- AlRe4O12 [P21/c]: ML-r²SCAN estimated band gap 0.00 eV
- Al7BN8 [No. 8], Hf on the Al site, at the allowed chemical potentials that minimize its formation energy: ML-r²SCAN with HSE06 band edges (remark: further charges may be stable) formation energy with the Fermi level at midgap 0.75 eV
- Ba2AlNbO6 [No. 225], Ni interstitial: an ML model of the study of a defect (r²SCAN, against HSE06's band edges, with one trapped carrier's self-interaction removed) (remark: further charges may be stable) formation energy of the defect with the Fermi level at mid-gap, under growth conditions that favour it 3.04 eV
- amorphous Al-Hf-O-N (cation ratio Al:Hf = 68:32, N/(N+O) = 0.26): ML-r²SCAN (remark: a learned potential made the glass) εs 13.1
- K4Sr6Ge3Te16 [No. 4]: ML-r²SCAN+rVV10 bulk elastic modulus 23.6 GPa
- ScPaGe2O8 [No. 119]: ML-PBE0 high-frequency dielectric constant 3.95
- monoclinic HfZrO4(001) [ferroelectric hafnia (100)] covered by δ-Ni2Si(100): ML-r²SCAN+rVV10 with HSE06 band edges (remark: this method failed a lab check) Schottky barrier Φn 1.51 eV
- Cr3GaO [No. 63]: ML-r²SCAN bulk elastic modulus 112 GPa
- β-(Lu0.75In0.25)2O3/β-Ga2O3 heterojunction (substrate: β-AlGaO3(010)): an ML model of a dielectric-dependent hybrid+SOC (remark: this method failed a lab check) barrier height for holes going from the first layer to the second layer 0.74 eV
- PtTe2/ZnO(10-10) metal-semiconductor junction: ML-r²SCAN with HSE06 band edges (remark: this method failed a lab check) Schottky barrier Φn 0.50 eV
- AlAsP (12.5% P)/In0.1875Ga0.8125As0.25Sb0.75 heterojunction (substrate: InAs(001)): ML-HSE06+SOC (remark: this method failed a lab check) barrier height for holes going from the first layer to the second layer -0.77 eV
- InAlP (12.5% In)/GaAsP (93.75% P) heterojunction (substrate: GaAs(001)): ML-HSE06+SOC (remark: this method failed a lab check) barrier height for electrons going from the first layer to the second layer 0.23 eV
- Ca3Ge [No. 63]: ML-PBEsol shear modulus G 18.5 GPa
- Pm3Pd20P7 (110) [No. 225]: ML-r²SCAN surface formation energy 1.36 J/m^2
- BaCuSi4O10 [P-1], neutral O vacancy, O-rich: ML-r²SCAN formation energy E_f 4.87 eV
- Fd-3m Si(100) on R-3m Sr3V2O8(01-12): ML-r²SCAN+rVV10 (remark: this method failed a lab check) work of separation 1.16 J/m^2